| Crystal | Method | Remark | Ideal work of separation [J m⁻²] |
|---|---|---|---|
| film of Nb(110) on Mg-terminated KMgF3(001) | ML-r2SCAN+rVV10 | this method failed a lab check | 0.6 |
| film of Al(111) on NiSi(011) | ML-r2SCAN+rVV10 | this method failed a lab check | 2.3 |
| Fe(110) on InTaO4(010) (wolframite structure) | ML-r2SCAN+rVV10 | this method failed a lab check | 2.0 |
| film of Tl(0001) on corundum-type In2O3(11−20) | ML-r2SCAN+rVV10 | this method failed a lab check | 0.9 |